amorphous CaO deposited on Si₃Ge was studied in ML-r²SCAN with hybrid band edges (remark: a learned potential made the glass; this method failed a lab check), where its conduction-band offset (CaO minus Si₃Ge) equals 1.3 eV.
amorphous Y0.8Ti0.2O1.6 on SiGe was studied in ML-r²SCAN with hybrid band edges (remark: a learned potential made the glass; this method failed a lab check), where its conduction-band offset (Y₀.₈Ti₀.₂O₁.₆ minus SiGe) equals 1.8 eV.
amorphous CaO deposited on Ge was studied in ML-r²SCAN with hybrid band edges (remark: a learned potential made the glass; this method failed a lab check), where its conduction-band offset (CaO minus Ge) equals 2.0 eV.
Within ML-r²SCAN with hybrid band edges, amorphous Ti₀.₇Zr₀.₃O₂ deposited on Si (remark: a learned potential made the glass; this method failed a lab check) is found to have a conduction-band offset (Ti₀.₇Zr₀.₃O₂ minus Si) of 0.2 eV.
amorphous Si0.9Y0.1O1.95 on 4H-SiC was studied in ML-r²SCAN with hybrid band edges (remark: a learned potential made the glass; this method failed a lab check), where its conduction-band offset (Si₀.₉Y₀.₁O₁.₉₅ minus 4H-SiC) equals 2.7 eV.
amorphous Ta0.8Tm0.2O2.3 on InAs was studied in ML-r²SCAN with hybrid band edges (remark: a learned potential made the glass; this method failed a lab check; 4f levels left out), where its conduction-band offset (Ta₀.₈Tm₀.₂O₂.₃ minus InAs) equals 2.8 eV.
Within ML-r²SCAN with hybrid band edges, amorphous Al₀.₇Y₀.₃O₁.₀₉N₀.₂₇ deposited on 4H-SiC (remark: a learned potential made the glass; this method failed a lab check) is found to have a conduction-band offset (Al₀.₇Y₀.₃O₁.₀₉N₀.₂₇ minus 4H-SiC) of 0.6 eV.
amorphous Sm₀.₉Mg₀.₁O₁.₄₅ deposited on ML MoS₂ was studied in ML-r²SCAN with hybrid band edges (remark: a learned potential made the glass; this method failed a lab check; 4f levels left out), where its conduction-band offset (Sm₀.₉Mg₀.₁O₁.₄₅ minus MoS₂) equals 3.3 eV.
Within ML-r²SCAN with hybrid band edges, amorphous Sc₀.₉Sn₀.₁O₁.₅₅ deposited on GaN (remark: a learned potential made the glass; this method failed a lab check) is found to have a conduction-band offset (Sc₀.₉Sn₀.₁O₁.₅₅ minus GaN) of 1.3 eV.
amorphous Er₀.₆Ta₀.₄O₁.₉ deposited on 4H-SiC was studied in ML-r²SCAN with hybrid band edges (remark: a learned potential made the glass; this method failed a lab check; 4f levels left out), where its conduction-band offset (Er₀.₆Ta₀.₄O₁.₉ minus 4H-SiC) equals 0.3 eV.
Within ML-r²SCAN with hybrid band edges, amorphous B₀.₆Al₀.₄O₀.₉₁N₀.₃₉ deposited on 4H-SiC (remark: a learned potential made the glass; this method failed a lab check) is found to have a conduction-band offset (B₀.₆Al₀.₄O₀.₉₁N₀.₃₉ minus 4H-SiC) of 2.1 eV.
Within ML-r²SCAN with hybrid band edges, amorphous Ti₀.₆Ga₀.₄O₁.₈ deposited on ML MoTe₂ (remark: a learned potential made the glass; this method failed a lab check) is found to have a conduction-band offset (Ti₀.₆Ga₀.₄O₁.₈ minus MoTe₂) of 0.3 eV.
Within ML-r²SCAN with hybrid band edges, amorphous TaO₁.₅₂N₀.₆₅ deposited on SiGe (remark: a learned potential made the glass; this method failed a lab check) is found to have a conduction-band offset (Ta₁O₁.₅₂N₀.₆₅ minus SiGe) of 0.5 eV.
Within ML-r²SCAN with hybrid band edges, amorphous As2O5 on Ge (remark: a learned potential made the glass; this method failed a lab check) is found to have a conduction-band offset (As₂O₅ minus Ge) of 1.5 eV.
Within ML-r²SCAN with hybrid band edges, amorphous Sc₀.₆La₀.₄O₁.₅ deposited on GaN (remark: a learned potential made the glass; this method failed a lab check) is found to have a conduction-band offset (Sc₀.₆La₀.₄O₁.₅ minus GaN) of 1.7 eV.
Within ML-r²SCAN with hybrid band edges, amorphous BeCaO2 on 4H-SiC (remark: a learned potential made the glass; this method failed a lab check) is found to have a conduction-band offset (BeCaO₂ minus 4H-SiC) of 0.4 eV.